Predictions of a model fitted to DFT (not calculations)

We ran ML-r2SCAN on V5Mo4Mn in P4/mmm and found that its shear modulus G is 72 GPa.